Surrogate-model predictions

{"compound": "SrHg (111) [Pm-3m]/WSe₂ (0001) [P6₃/mmc] junction", "method": "estimated r2SCAN+rVV10", "remark": "this method failed a lab check: work of separation", "ideal work of separation (W_sep) [J/m²]": 0.83}
{"compound": "Y₂SiO₅ (10-1) [C2/c]/RbCl (100) [Fm-3m] junction", "method": "estimated r2SCAN+rVV10", "ideal work of separation (W_sep) [J/m²]": 0.81}